Output of a DFT surrogate for materials that may not exist (not simulated directly).

We ran ML-r²SCAN+rVV10 with HSE06 band edges on a bcc Ta (110)/orthorhombic AlInN$_2$ (100) [wurtzite (11-20)] Schottky contact (remark: this method failed a lab check) and found that its n-type SBH is 0.19 eV.
We ran ML-r²SCAN+rVV10 with HSE06 band edges on a fcc Pt (111)/tetragonal AgYTe$_2$ (001) Schottky contact (remark: this method failed a lab check) and found that its n-type SBH is 0.66 eV.
We ran ML-r²SCAN+rVV10 with HSE06 band edges on I4/mmm Gd2BiO2(103) on Cmc21 Si2N2O(110) (remark: this method failed a lab check; 4f levels left out) and found that its n-type SBH is 3.68 eV.
When a hexagonal FeSn (10$\bar{1}$0)/orthorhombic SrHfO$_3$ (010) Schottky contact is calculated with ML-r²SCAN+rVV10 with HSE06 band edges (remark: this method failed a lab check), the n-type SBH is 2.30 eV.
We ran ML-r²SCAN+rVV10 with HSE06 band edges on Im-3m Cr(100) on Fd-3m La2Hf2O7(110) (remark: this method failed a lab check) and found that its n-type SBH is 1.73 eV.
When an orthorhombic AuSn$_4$ (010)/cubic PbTe (100) Schottky contact is calculated with ML-r²SCAN+rVV10 with HSE06 band edges (remark: this method failed a lab check), the n-type SBH is -0.20 eV.
When a tetragonal FePt (100)/hexagonal CuAlO$_2$ (10$\bar{1}$0) Schottky contact is calculated with ML-r²SCAN+rVV10 with HSE06 band edges (remark: this method failed a lab check), the n-type SBH is 1.46 eV.
We ran ML-r²SCAN+rVV10 with HSE06 band edges on a cubic YH$_2$ (111)/orthorhombic LaOS (201) Schottky contact, fit 4 (remark: this method failed a lab check) and found that its n-type SBH is 0.76 eV.
We ran ML-r²SCAN+rVV10 with HSE06 band edges on a WC-type MoP (10$\bar{1}$0)/brownmillerite Ba$_2$In$_2$O$_5$ (100) Schottky contact (remark: this method failed a lab check) and found that its n-type SBH is 0.58 eV.
When a tetragonal Co$_2$B (101)/hexagonal AlN (11$\bar{2}$0) Schottky contact is calculated with ML-r²SCAN+rVV10 with HSE06 band edges (remark: this method failed a lab check), the n-type SBH is 2.89 eV.
When an orthorhombic Co$_2$Si (100)/pyrite-type RuSe$_2$ (100) Schottky contact is calculated with ML-r²SCAN+rVV10 with HSE06 band edges (remark: this method failed a lab check), the n-type SBH is -0.11 eV.
We ran ML-r²SCAN+rVV10 with HSE06 band edges on a L12 NbIr$_3$ (111)/tetragonal Ba$_4$Sb$_2$O (001) Schottky contact (remark: this method failed a lab check) and found that its n-type SBH is -0.01 eV.
We ran ML-r²SCAN+rVV10 with HSE06 band edges on a cubic TiRu (111)/orthorhombic GeSe (100) Schottky contact (remark: this method failed a lab check) and found that its n-type SBH is 0.36 eV.
When a cubic LaB$_6$ (111)/β-Lu$_2$Si$_2$O$_7$ (110) Schottky contact is calculated with ML-r²SCAN+rVV10 with HSE06 band edges (remark: this method failed a lab check), the n-type SBH is 1.95 eV.
We ran ML-r²SCAN+rVV10 with HSE06 band edges on a perovskite Ti$_3$AlC (100)/tetragonal AlInP$_2$ (112) [zincblende (110)] Schottky contact (remark: this method failed a lab check) and found that its n-type SBH is 0.81 eV.
We ran ML-r²SCAN+rVV10 with HSE06 band edges on a fcc Pt (110)/tetragonal CuInSe$_2$ (110) Schottky contact (remark: this method failed a lab check) and found that its n-type SBH is -0.06 eV.
We ran ML-r²SCAN+rVV10 with HSE06 band edges on a B2 HoRh (100)/cubic C (100) Schottky contact (remark: this method failed a lab check; 4f levels left out) and found that its n-type SBH is 4.26 eV.
When a hexagonal Zn (0001)/cubic SiGe (110) Schottky contact is calculated with ML-r²SCAN+rVV10 with HSE06 band edges (remark: this method failed a lab check), the n-type SBH is 0.81 eV.
We ran ML-r²SCAN+rVV10 with HSE06 band edges on a Heusler Co$_2$FeSi (111)/orthorhombic BaBr$_2$ (100) Schottky contact (remark: this method failed a lab check) and found that its n-type SBH is 1.69 eV.
When a perovskite Ti$_3$AlC (110)/cubic GaSb (110) Schottky contact is calculated with ML-r²SCAN+rVV10 with HSE06 band edges (remark: this method failed a lab check), the n-type SBH is 0.53 eV.
When a rutile IrO$_2$ (101)/monoclinic HfSe$_3$ (001) Schottky contact is calculated with ML-r²SCAN+rVV10 with HSE06 band edges (remark: this method failed a lab check), the n-type SBH is 0.21 eV.
We ran ML-r²SCAN+rVV10 with HSE06 band edges on a cubic Sc$_3$InN (110)/enargite-type Cu$_3$PSe$_4$ (110) Schottky contact (remark: this method failed a lab check) and found that its n-type SBH is 0.57 eV.
When Fm-3m Ag(100) on Pnma Sr2Sn(100) is calculated with ML-r²SCAN+rVV10 with HSE06 band edges (remark: this method failed a lab check), the n-type SBH is 0.23 eV.
When a cubic TaN (100)/InSe (0001) [P$\bar{6}$m2] Schottky contact is calculated with ML-r²SCAN+rVV10 with HSE06 band edges (remark: this method failed a lab check), the n-type SBH is 0.03 eV.
We ran ML-r²SCAN+rVV10 with HSE06 band edges on a fcc Ag (111)/antifluorite Be$_2$C (111) Schottky contact (remark: this method failed a lab check) and found that its n-type SBH is 1.21 eV.
We ran ML-r²SCAN+rVV10 with HSE06 band edges on a rutile RuO$_2$ (110)/cubic CdS (110) Schottky contact (remark: this method failed a lab check) and found that its n-type SBH is 0.64 eV.
We ran ML-r²SCAN+rVV10 with HSE06 band edges on Fm-3m ScB12(100) on P-4m2 InGaAs2(100) [zincblende (110)] (remark: this method failed a lab check) and found that its n-type SBH is -0.03 eV.
We ran ML-r²SCAN+rVV10 with HSE06 band edges on a fcc Pd (111)/rhombohedral Sb$_2$Te$_3$ (0001) Schottky contact (remark: this method failed a lab check) and found that its n-type SBH is -0.01 eV.
We ran ML-r²SCAN+rVV10 with HSE06 band edges on a rhombohedral HgIn (01$\bar{1}$2)/rhombohedral Ga$_2$O$_3$ (01$\bar{1}$2) Schottky contact (remark: this method failed a lab check) and found that its n-type SBH is 0.77 eV.
When Pnnm NiSb2(101) on Fm-3m CdF2(110) is calculated with ML-r²SCAN+rVV10 with HSE06 band edges (remark: this method failed a lab check), the n-type SBH is 1.04 eV.
When I4/mmm Mn2Au(103) on Pnnm In4Te3(010) is calculated with ML-r²SCAN+rVV10 with HSE06 band edges (remark: this method failed a lab check), the n-type SBH is 0.17 eV.
When a tetragonal SrNb$_4$O$_6$ (001)/monoclinic Bi$_2$O$_3$ (10$\bar{1}$) Schottky contact is calculated with ML-r²SCAN+rVV10 with HSE06 band edges (remark: this method failed a lab check), the n-type SBH is 0.45 eV.